compound & space group & system & functional & VBM depth below vacuum [eV] \\
\hline
calcium manganese sulfide (Ca$_5$MnS$_6$) & C2/m & (001) surface plane & ML-r2SCAN & 4.56 \\
Cl2 Mn1 N2 & C2/m & (11$\bar{2}$) surface plane & ML-r²SCAN+rVV10 & 6.61 \\
Hg$_2$MoO$_4$ (mercury(I) molybdate) & C2/c & (11$\bar{1}$) surface plane & ML-r2SCAN & 7.04 \\
cadmium ruthenium niobium oxide (Cd$_8$Ru$_3$Nb$_5$O$_{28}$) & C2 & (001) surface plane & ML-r2SCAN & 5.94 \\